Predictions of a model fitted to DFT for real and hypothetical materials (not calculations)

Within ML-DFT-r2SCAN, Rb3LuV2O8 in P-3m1 is found to have a valence-band hole effective mass within the ab plane of 5 m0.
Cu2PbF6 in P-3 was studied in ML-r²SCAN+U, where its valence-band hole effective mass within the ab plane equals 10 m0.
SrGd2PtO5 in P4/mbm was studied in ML-DFT-r2SCAN, where its valence-band hole effective mass within the ab plane equals 3 m0.
RaCa2In6O12 in P-6 was studied in ML-DFT-r2SCAN, where its valence-band hole effective mass within the ab plane equals 8 m0.
Within ML-r²SCAN+rVV10, Tl7Se10 in R32 is found to have a valence-band hole effective mass within the ab plane of 4 m0.
Within ML-r²SCAN+rVV10, Eu2IClF2 in P4mm is found to have a valence-band hole effective mass within the ab plane of 30 m0.
Within ML-r²SCAN+U, MoMn2InO6 in R3 is found to have a valence-band hole effective mass within the ab plane of 4 m0.
Within ML-r²SCAN+rVV10, cesium sulfide in P6_3/mmc is found to have a valence-band hole effective mass within the ab plane of 2.0 m0.
K2CdSnO4 in I-4 was studied in ML-DFT-r2SCAN, where its valence-band hole effective mass within the ab plane equals 4 m0.
Be2AlCN in R3m was studied in ML-DFT-r2SCAN, where its valence-band hole effective mass within the ab plane equals 0.4 m0.
Zn3SnBr8 in R-3m was studied in ML-r²SCAN+rVV10, where its valence-band hole effective mass within the ab plane equals 1.6 m0.
CuBiTeS6 in P-31c was studied in ML-DFT-r2SCAN, where its valence-band hole effective mass within the ab plane equals 1.4 m0.
CaMg2Br6 in P-31m was studied in ML-r²SCAN+U, where its valence-band hole effective mass within the ab plane equals 4 m0.
CsSnAl2I8 in R-3 was studied in ML-r²SCAN+rVV10, where its valence-band hole effective mass within the ab plane equals 4 m0.
Within ML-DFT-r2SCAN, Sr3MgGeN4 in P-31c is found to have a valence-band hole effective mass within the ab plane of 2.5 m0.
Within ML-DFT-r2SCAN, Gd3FeGeBi5S14 in P6_3 is found to have a valence-band hole effective mass within the ab plane of 11 m0.
Ba3HoRu2O9 in P63/mmc was studied in ML-DFT-r2SCAN, where its valence-band hole effective mass within the ab plane equals 5 m0.
Within ML-r²SCAN+rVV10, CsGaSc2Cl8 in R-3 is found to have a valence-band hole effective mass within the ab plane of 4 m0.
Within ML-r²SCAN+rVV10, SrLi2S2 in P-3m1 is found to have a valence-band hole effective mass within the ab plane of 1.2 m0.
Na2O in R-3m was studied in ML-r²SCAN+rVV10, where its valence-band hole effective mass within the ab plane equals 4 m0.
glaserite-type K3YV2O8 was studied in ML-DFT-r2SCAN, where its valence-band hole effective mass within the ab plane equals 4 m0.
CoGeO3 in R-3 was studied in ML-r²SCAN+U, where its valence-band hole effective mass within the ab plane equals 10 m0.
Cs3Na2UCl9 in P-3m1 was studied in ML-r²SCAN+U, where its valence-band hole effective mass within the ab plane equals 14 m0.
Fr2CsBr3 in P-3m1 was studied in ML-r²SCAN+rVV10, where its valence-band hole effective mass within the ab plane equals 5 m0.
DySiTe3 in R-3 was studied in ML-r²SCAN+rVV10, where its valence-band hole effective mass within the ab plane equals 1.0 m0.
Within ML-r²SCAN+rVV10, Ba3Te2Se in P-3m1 is found to have a valence-band hole effective mass within the ab plane of 0.7 m0.
sodium metavanadate in P4/mbm was studied in ML-DFT-r2SCAN, where its valence-band hole effective mass within the ab plane equals 4 m0.
Ba2HBrF2 in P4mm was studied in ML-r²SCAN+rVV10, where its valence-band hole effective mass within the ab plane equals 4 m0.
RbPaV2O8 in P-3m1 was studied in ML-DFT-r2SCAN, where its valence-band hole effective mass within the ab plane equals 2.7 m0.
PaHPo2 in R3m was studied in ML-r²SCAN+rVV10, where its valence-band hole effective mass within the ab plane equals 1.0 m0.
KBPaBr6 in P-31c was studied in ML-r²SCAN+rVV10, where its valence-band hole effective mass within the ab plane equals 48 m0.
Within ML-DFT-r2SCAN, Na2BaMg(PO4)2 in P-3 is found to have a valence-band hole effective mass within the ab plane of 7 m0.